Machine-learning estimates, not calculations

[ML-estimated hybrid DFT (HSE06)] alpha-quartz SiO2 (P3221), Br on O's site next to interstitial H: binding energy (positive if they attract) (Fermi level at the valence band's top) = -0.85 eV
[surrogate hybrid DFT (HSE06)] m-HfO₂, defect pair of a lanthanum atom occupying a hafnium lattice site and a barium atom occupying a hafnium lattice site (La_{Hf}–Ba_{Hf}): binding energy (positive if they attract) (between neutral defects) = 0.7 eV
[ML-estimated hybrid DFT (HSE06)] θ-Al₂O₃ (#12), defect pair of a nitrogen atom occupying an oxygen lattice site and a beryllium atom occupying an aluminum lattice site (N_{O}–Be_{Al}) (remark: shallow levels aren't counted): transition level above valence band (0/-1) = 2.33 eV
[surrogate DFT (r2SCAN)] GaSb, Brᵢ migration, charge state +1: migration barrier = 1.09 eV
[ML-estimated hybrid DFT (HSE06)] InGaZnO₄ (#10), defect pair of a tungsten atom occupying a gallium lattice site and a sodium atom occupying a zinc lattice site (W_{Ga}–Na_{Zn}), alloy with ordered site occupancy: binding energy (positive if they attract) (Na_Zn(-1) + W_Ga(+1) → Na_Zn–W_Ga(0)) = 0.43 eV
[surrogate hybrid DFT (HSE06)] ZnO, defect pair of a sodium atom occupying a zinc lattice site and an iodine atom occupying an oxygen lattice site (Na_{Zn}–I_{O}): binding energy (positive if they attract) (Fermi level at mid-gap) = 0.81 eV
[ML-estimated DFT (r2SCAN)] zinc-blende ZnS, diffusion of the I_{S}-Vac_{S} complex, charge state +3: migration barrier = 1.91 eV
[ML-hybrid DFT (HSE06)] 3C-SiC, defect pair of an iron interstitial defect and a chromium interstitial defect (Feᵢ–Crᵢ): binding energy (positive if they attract) (Fermi level at mid-gap) = 0.44 eV
[estimated DFT (r2SCAN)] zinc-blende BAs, Crᵢ migration, charge state +1: migration barrier = 1.91 eV
[ML-hybrid DFT (HSE06)] Si, defect pair of a hydrogen interstitial defect and a substitutional phosphorus atom (Hᵢ–P_{Si}): binding energy (positive if they attract) (P_Si(+1) + H_i(+1) → P_Si–H_i(+2)) = -0.48 eV
[ML-predicted hybrid DFT (HSE06)] m-ZrO₂, defect pair of a calcium atom occupying a zirconium lattice site and a barium atom occupying a zirconium lattice site (Ca_{Zr}–Ba_{Zr}) (remark: shallow levels aren't counted): transition level above valence band (0/-2) = 1.53 eV
[ML-hybrid DFT (HSE06)] HfSiO4 (I41/amd), La on Si's site next to a vacancy of Hf: binding energy (positive if they attract) (La_Si(-1) + v_Hf(-1) → La_Si–v_Hf(-2)) = 2.67 eV